# Neural-network predictions for real and hypothetical materials (not first-principles results)

ML-HSE06 run on trigonal Bi₂Mg₄O₉ (space group P3̄c1, No. 165), Li at the Mg position (Li_Mg) (remark: further charges may be stable) finished: transition level below conduction band (0/-1) = 1.75 eV
ML-r²SCAN+rVV10 with HSE06 band edges run on monoclinic Ag₂ZnGeS₄ (space group Pc, No. 7), N at the S position (N_S) (remark: further charges may be stable) finished: transition level below conduction band (0/-1) = 1.67 eV